Machine-learning estimates for materials that may not exist

Compound & Method & Remark & Ideal work of separation (W$_{sep}$) [J m-2] \\
\hline
Ca$_2$ZnN$_2$ (001) grown on NiS (11$\bar{2}$0) & ML-r2SCAN+rVV10 & this method failed a lab check & 1.19 \\